Estimated by a model fitted to DFT

| compound | theory | remark | work of separation [J/m²] |
|---|---|---|---|
| 1T-PdTe₂(0001) grown on cubic YH₂(110) | estimated r²SCAN+rVV10 | - | 1.81 |
| tetragonal Sn(110) grown on hexagonal MnTe(101̄2) | estimated r²SCAN+rVV10 | this method failed a lab check: work of separation | 0.8 |